Estimates from a network trained on simulations:

the La3Sn7/F-terminated diamond(111) metal-semiconductor junction was studied in ML-r2SCAN with HSE06 band edges (remark: this method failed a lab check), where its electron barrier equals 0.56 eV.